A fitted model's guesses for materials that may not exist (not first-principles results).

When C₂₆H₁₈N₄ in Cmc2₁ is calculated with ML-hybrid DFT (HSE06), the high-frequency dielectric constant is 3.19.
When H₂₄C₂₀N₇O₇ in P1̄ is calculated with ML-DFT (r2SCAN), the high-frequency dielectric constant is 2.97.
When Li₃In(PO₄)₂ in C2/m is calculated with ML-DFT (r2SCAN), the high-frequency dielectric constant is 2.78.
We ran ML-hybrid DFT (HSE06) on pyrochlore samarium pyrogermanate and found that its high-frequency dielectric constant is 4.00.
We ran ML-hybrid DFT (HSE06) on C9H17CoN6 in P-1 and found that its high-frequency dielectric constant is 2.65.
When RbCoAlOF5 in Imma is calculated with ML-PBE0, the high-frequency dielectric constant is 2.41.
When CuHfMoS₄ in Imma is calculated with ML-hybrid DFT (HSE06), the high-frequency dielectric constant is 9.9.
When K2WCl6 in C2/m is calculated with ML-r2SCAN+U+rVV10 and HSE06, the high-frequency dielectric constant is 3.16.
When KFeO(CO3) in P21/c is calculated with ML-HSE06, on the structure from r2SCAN+U, the high-frequency dielectric constant is 2.93.
We ran ML-r2SCAN and HSE06 on Li₈La₆Cd₃Sn₂O₂₀ in P1̄ and found that its high-frequency dielectric constant is 3.88.
When Nb₃Ga₂As₉O₃₀ in P1̄ is calculated with ML-hybrid DFT (HSE06), the high-frequency dielectric constant is 3.39.
When Mn₂TiO₆ in P4₂/mnm is calculated with ML-HSE06, on the structure from r2SCAN+U, the high-frequency dielectric constant is 7.58.
When Y3BO6 in Cmc21 is calculated with ML-DFT (r2SCAN), the optical dielectric constant calculated with r2SCAN is 3.71.
We ran ML-hybrid DFT (HSE06) on BaCaZnPbO₆ in Pmm2 and found that its high-frequency dielectric constant is 4.90.
When Pb3GeTi2O9 in Pmm2 is calculated with ML-hybrid DFT (HSE06), the high-frequency dielectric constant is 5.30.
When MnFe(PO₄)₂ in Pmn2₁ is calculated with ML-hybrid DFT (HSE06), the high-frequency dielectric constant is 3.49.